Surrogate-model predictions for real and hypothetical materials (not calculations):

When intermetallic Ta3Nb2Zn in P4/mmm, no. 123 is calculated with ML-r2SCAN meta-GGA, the Fermi-level DOS including spin-orbit effects is 0.99 per eV per atom.
We ran ML-r2SCAN meta-GGA on ScZn4Ag2Mo3Au12 in Pmm2, no. 25 and found that its Fermi-level DOS including spin-orbit effects is 0.385 per eV per atom.